Machine-learning estimates, not calculations

{"formula": "Pm-3n V3Sb(110) on Pbca HfO2(001)", "xc": "estimated r2SCAN+rVV10", "remark": "this method failed a lab check: work of separation", "work of separation [J/m²]": 3.09}
{"formula": "MoSi-terminated Mo3Si(001)/Mo(110) interface", "xc": "estimated r2SCAN+rVV10", "remark": "this method has passed no lab check, and failed one on pairs that react", "work of separation [J/m²]": 4.85}
{"formula": "orthorhombic MoGe2(001)/trigonal ZrSe2(0001)", "xc": "estimated r2SCAN+rVV10", "remark": "this method failed a lab check: work of separation", "work of separation [J/m²]": 0.89}
{"formula": "cubic TiC(100)/orthorhombic ZrSi2(001)", "xc": "estimated r2SCAN+rVV10", "work of separation [J/m²]": 2.53}
{"formula": "Fm-3m YH2(111) on I41/a AgTcO4(101)", "xc": "estimated r2SCAN+rVV10", "remark": "this method failed a lab check: work of separation", "work of separation [J/m²]": 3.05}
{"formula": "R3m NiS(10-11) on P41212 SiO2(101)", "xc": "estimated r2SCAN+rVV10", "remark": "this method failed a lab check: work of separation", "work of separation [J/m²]": 1.79}
{"formula": "tetragonal Hf3Ge2(100)/orthorhombic Ta3N5(001)", "xc": "estimated r2SCAN+rVV10", "remark": "this method failed a lab check: work of separation", "work of separation [J/m²]": 3.16}
{"formula": "I4/mmm NbGa3(101) on Pm-3m CoAl(110)", "xc": "estimated r2SCAN+rVV10", "work of separation [J/m²]": 3.41}
{"formula": "tetragonal Ti5Si4(101)/tetragonal TaTe4(100)", "xc": "estimated r2SCAN+rVV10", "work of separation [J/m²]": 1.61}
{"formula": "W(110) [Pm-3n]/cubic HfC(100)", "xc": "estimated r2SCAN+rVV10", "work of separation [J/m²]": 3.58}
{"formula": "Pnma GeSe(100) on R3m RbIO3(11-20)", "xc": "estimated r2SCAN+rVV10", "work of separation [J/m²]": 0.32}
{"formula": "hexagonal LiPd(0001)/orthorhombic MgNb2O6(100)", "xc": "estimated r2SCAN+rVV10", "remark": "this method failed a lab check: work of separation", "work of separation [J/m²]": 2.59}
{"formula": "cubic MgSc2S4(110)/cubic LiCl(100)", "xc": "estimated r2SCAN+rVV10", "work of separation [J/m²]": 0.34}
{"formula": "cubic TaN(100)/orthorhombic InGaN2(110) [wurtzite (10-10)]", "xc": "estimated r2SCAN+rVV10", "remark": "this method failed a lab check: work of separation", "work of separation [J/m²]": 1.94}
{"formula": "I4/mcm Ta5Si3(110) on P-3m1 TiTe2(0001)", "xc": "estimated r2SCAN+rVV10", "work of separation [J/m²]": 1.82}
{"formula": "I4/mmm OsAl2(001) on P63/mmc BaAgP(10-10)", "xc": "estimated r2SCAN+rVV10", "work of separation [J/m²]": 1.41}
{"formula": "Pmmn TaNi3(001) on I4/mmm MoSi2(101)", "xc": "estimated r2SCAN+rVV10", "work of separation [J/m²]": 4.47}
{"formula": "cubic Cr(110)/cubic Cs2PtCl6(110)", "xc": "estimated r2SCAN+rVV10", "remark": "this method failed a lab check: work of separation", "work of separation [J/m²]": 1.91}
{"formula": "P-3m1 Ti2O(0001) on Pnna GeAsSe(001)", "xc": "estimated r2SCAN+rVV10", "remark": "this method failed a lab check: work of separation", "work of separation [J/m²]": 2.45}
{"formula": "Fm-3m Rh2P(111) on P6/mmm CoSn(0001)", "xc": "estimated r2SCAN+rVV10", "work of separation [J/m²]": 2.9}
{"formula": "cubic ScNi2(111)/trigonal Sb2Te(0001)", "xc": "estimated r2SCAN+rVV10", "work of separation [J/m²]": 2.12}
{"formula": "cubic Bi2Ir2O7(100)/orthorhombic Co2Si(100)", "xc": "estimated r2SCAN+rVV10", "work of separation [J/m²]": 2.87}
{"formula": "cubic Pd(100)/cubic NdB6(111)", "xc": "estimated r2SCAN+rVV10", "work of separation [J/m²]": 3.11}
{"formula": "I4/mmm Pt2Si(112) on P4/nmm SnO(001)", "xc": "estimated r2SCAN+rVV10", "remark": "this method failed a lab check: work of separation", "work of separation [J/m²]": 1.32}